# Learned estimates of DFT results (not calculations)

| Compound | Space group | System | Functional | Remark | Result |
|---|---|---|---|---|---|
| Ho2NiSbRh | I-43m | (110) slab | ML-RPBE | - | RPBE E_ad(OH) -1.79 eV |
| β-In0.5Al1.5O3/β-Al0.25In0.25Ga1.5O3 heterojunction (substrate: β-Ga2O3(001)) | - | - | an ML model of a dielectric-dependent hybrid with spin–orbit coupling | this method failed a lab check | VBM of β-Al1.5In0.5O3 relative to β-Al0.25In0.25Ga1.5O3 -0.29 eV |
| Zr(0001) deposited on CaWO4(001) | - | - | ML-r2SCAN+rVV10 | this method failed a lab check | work of separation W_sep 2.27 J/m^2 |
| Zr4BN3 | P63/mmc | - | ML-r²SCAN | - | elastic shear modulus 150 GPa |
| magnesium | P6/mmm | isolated Mn solute atom | ML-r²SCAN | - | dissolution energy from the elemental solute 0.39 eV |
| Pu2CdN3Te6 | R-3m | - | ML-r2SCAN+rVV10 | - | E_form -0.64 eV/atom |
| Al(111)/Sr2PdO3(001) contact | - | - | ML-r2SCAN+rVV10 with HSE06 band edges | this method failed a lab check | φ_Bn 0.50 eV |
| SnO2(100) deposited on V(100) | - | - | ML-r2SCAN+rVV10 | this method failed a lab check | work of separation W_sep 4.76 J/m^2 |